# Surrogate-model predictions (not calculations)

At the ML-r²SCAN+rVV10 level, La2Hf2O7 (110) on top of LiBr (110), fit 2 (remark: this method failed a lab check) shows a work of separation W_sep of 0.6 J/m2.

At the ML-r²SCAN+rVV10 level, HoRh (110) on top of Se (10-10) (remark: this method failed a lab check) shows a work of separation W_sep of 2.8 J/m2.

According to ML-r²SCAN+rVV10, FeNi3 (100) on top of Na2O (110), fit 3 (remark: this method failed a lab check) has a work of separation W_sep of 1.4 J/m2.

At the ML-r²SCAN+rVV10 level, HfO2 (001) [Pbca] on top of Ga2AsP (100) [zincblende (110)] (remark: this method failed a lab check) shows a work of separation W_sep of 1.1 J/m2.

At the ML-r²SCAN+rVV10 level, Fm-3m Rh(111) on P-4m2 CdZnTe2(100) [zincblende (110)] (remark: this method failed a lab check) shows a work of separation W_sep of 1.9 J/m2.

According to ML-r²SCAN+rVV10, ZrPtGe (101) on top of ferroelectric orthorhombic HfO2 (100) (remark: this method failed a lab check) has a work of separation W_sep of 2.1 J/m2.

At the ML-r²SCAN+rVV10 level, Mg2Sn (111) on top of polar orthorhombic ZrO2 (110) (remark: this method failed a lab check) shows a work of separation W_sep of 1.3 J/m2.

At the ML-r²SCAN+rVV10 level, Na2S (111) on top of BaSb2O6 (11-20) (remark: this method failed a lab check) shows a work of separation W_sep of 0.9 J/m2.

At the ML-r²SCAN+rVV10 level, Zn2SnO4 (010) [spinel (110)] on top of Bi2Te2S (0001) (remark: this method failed a lab check) shows a work of separation W_sep of 0.5 J/m2.

According to ML-r²SCAN+rVV10, BaMoO3 (100) on top of CsS (101), fit 2 (remark: this method failed a lab check) has a work of separation W_sep of 0.9 J/m2.

At the ML-r²SCAN+rVV10 level, HgIn (01-12) on top of KN3 (001) (remark: this method failed a lab check) shows a work of separation W_sep of 0.3 J/m2.

At the ML-r²SCAN+rVV10 level, SrPd5 (0001) on top of hexagonal ZnS (0001)A [4H polytype] (remark: this method failed a lab check) shows a work of separation W_sep of 2.0 J/m2.

At the ML-r²SCAN+rVV10 level, LaCuOSe (101) on top of InGaP2 (001) [zincblende (100)] (remark: this method failed a lab check) shows a work of separation W_sep of 1.0 J/m2.

At the ML-r²SCAN+rVV10 level, RbI (100) on top of SiO2 (110) [I-42d] (remark: this method failed a lab check) shows a work of separation W_sep of 0.9 J/m2.

According to ML-r²SCAN+rVV10, Cs2SnCl6 (110) on top of ZnSe (110), fit 2 (remark: this method failed a lab check) has a work of separation W_sep of 0.2 J/m2.

According to ML-r²SCAN+rVV10, P4/nmm BiOF(001) on P-3m1 MgCl2(0001) (remark: this method failed a lab check) has a work of separation W_sep of 0.2 J/m2.